Output of a DFT surrogate for known or invented materials:

Within ML-r2SCAN+rVV10, NdPt$_{2}$(111) on top of rhenium(10-10) (remark: this method failed a lab check) is found to have a work of separation of 3.99 J/m².
triclinic Ba$_{3}$B$_{6}$O$_{11}$(OH)$_{2}$ (P1) was studied in ML-HSE06 hybrid DFT, where its electronic permittivity equals 2.75.
orthorhombic CaSrTiO$_{4}$ (Pnma) was studied in ML-r2SCAN meta-GGA, where its hole mass equals 3.20 m_e.
Within ML-HSE06 + SOC, the Mg$_{0.6875}$Cd$_{0.3125}$S/Ge$_{0.5}$Si$_{0.5}$ heterojunction, pseudomorphic on GaAs(110) (remark: this method failed a lab check) is found to have a hole barrier from the first layer into the second of -2.27 eV.
Within ML-r2SCAN+rVV10, orthorhombic LaZn$_{9}$Sb$_{2}$Te$_{2}$Se$_{4}$ (Cmc2$_{1}$) is found to have a bulk modulus of 57 GPa.
Within ML-r2SCAN meta-GGA, a neutral phosphorus monovacancy ($\mathrm{V_{P}}$) in tetragonal BaZn$_{2}$P$_{4}$ (I4/mmm) (P-rich limit) is found to have a formation energy of 0.98 eV.
Nb$_{3}$Ga$_{2}$ on 3C-SiC(001) was studied in ML-r2SCAN with HSE06 band edges (remark: this method failed a lab check), where its electron barrier equals 0.50 eV.
Ruddlesden-Popper K$_{3}$Ni$_{2}$F$_{7}$ was studied in ML-r2SCAN+U and HSE06, where its static dielectric constant equals 5.75.
Within ML-r2SCAN meta-GGA, rhombohedral ZnSc$_{3}$Sb$_{9}$N$_{14}$ (R3) is found to have a bulk modulus of 54 GPa.
barium fluoride (111)/barium magnesium tungstate (111) was studied in ML-r2SCAN+rVV10 with HSE06 band edges, where its valence offset (film less substrate) equals -3.30 eV.
a cubic VMo$_{3}$(110) slab (Fm-3m) was studied in ML-r2SCAN meta-GGA, where its adsorption energy of N by r2SCAN equals -2.14 eV.
Within an ML model of a learned potential, glassy Si$_{25.3}$Y$_{7.1}$Sr$_{3.2}$O$_{64.4}$ is found to have a density of 3.02 g/cm³.
an amorphous La$_{0.6}$Hf$_{0.4}$O$_{1.7}$/gallium nitride gate stack was studied in ML-r2SCAN with hybrid band edges (remark: a learned potential made the glass; this method failed a lab check), where its electron barrier equals 1.83 eV.
A silicon monovacancy ($\mathrm{V_{Si}}$) in rhombohedral Ti$_{2}$Ga$_{2}$Si$_{2}$O$_{11}$ (R3) was studied in ML-HSE06 hybrid DFT (remark: further charges may be stable), where its transition level above valence band (0/-1) equals 2.27 eV.
nickel monosilicide (011) on top of molybdenum phosphide (0001) was studied in ML-r2SCAN+rVV10 (remark: this method failed a lab check), where its work of separation equals 4.34 J/m².
hexagonal ReRu$_{7}$ (P-6m2) was studied in ML-r2SCAN meta-GGA, where its mean linear thermal expansion at 300 K equals 6.1 ppm/K.
monoclinic Al$_{5}$As$_{4}$P (C2) was studied in ML-r2SCAN and r2SCAN+rVV10, where its static dielectric constant equals 10.2.
Within ML-r2SCAN with HSE06's shift, glassy GeSbTe (atomic ratio Ge:Sb:Te = 10:7:83) (remark: a learned potential made the glass; this method failed a lab check) is found to have a predicted Tauc gap of 0.53 eV.
One nickel and one rhodium atom with their lattice sites swapped in tetragonal LaNiRhSn$_{2}$ (P4/nmm) (charge: 0) was studied in ML-r2SCAN meta-GGA, where its energy to exchange two nearby atoms equals 0.34 eV.
Within ML-r2SCAN+rVV10, a tetragonal Ta$_{5}$P$_{3}$(311) slab (P4/mmm) is found to have a work function of 4.14 eV.
Within an ML model of the study of a defect (r2SCAN, against HSE06's band edges), chlorine at an interstitial site ($\mathrm{Cl_{i}}$) in cubic Bi$_{3}$Ga$_{5}$O$_{12}$ (Ia-3d) (remark: further charges may be stable) is found to have a defect's formation energy in mid-gap, under the growth that favours it of 4.50 eV.
the Al(Sn) alloy at 550 K was studied in ML-r2SCAN meta-GGA, where its free energy of segregation to grain boundaries equals -0.67 eV.
Within ML-GW (G₀W₀@r2SCAN), monoclinic Zn$_{5}$S$_{3}$O$_{2}$ (C2/m) is found to have a predicted band gap of 2.76 eV.
the Ta$_{2}$Se/molybdenum diselenide monolayer contact was studied in ML-r2SCAN+rVV10, where its unrelaxed work of separation equals 0.35 J/m².
tetragonal Ag$_{15}$As$_{5}$Se$_{8}$S$_{12}$ (P4/mmm) was studied in ML-HSE06 hybrid DFT, where its formation energy equals -0.11 eV per atom.
monoclinic titanium tellurite (TiTe$_{3}$O$_{8}$) (P2/c) was studied in ML-r2SCAN meta-GGA, where its shear modulus equals 32.8 GPa.
the iridium oxide (110)/tin monoxide monolayer contact was studied in ML-r2SCAN+rVV10, where its unrelaxed work of separation equals 2.11 J/m².
Within ML-r2SCAN+rVV10, cadmium(0001) in contact with O-ended delafossite-structured PtCoO$_{2}$(0001) (remark: this method failed a lab check) is found to have a work of separation of 2.22 J/m².
Within ML-HSE06 hybrid DFT, a silicon antisite on the sulfur site ($\mathrm{Si_{S}}$) in orthorhombic RbSmSiS$_{4}$ (P2$_{1}$2$_{1}$2$_{1}$) (remark: further charges may be stable; 4f levels left out) is found to have a transition level above valence band (0/-1) of 2.58 eV.
The (114) surface of tetragonal iron hemiboride (Fe$_{2}$B) (I4/mcm) was studied in ML-r2SCAN meta-GGA, where its adsorption energy of O by r2SCAN equals -1.06 eV.
Within ML-r2SCAN meta-GGA, tetragonal Ca$_{2}$Zn$_{4}$In$_{3}$Al (P-4m2) is found to have a plasma frequency of 5.93 eV.
Within ML-r2SCAN meta-GGA, the (0001) surface of AlV4GeB4 (P3m1) is found to have a work function of 4.90 eV.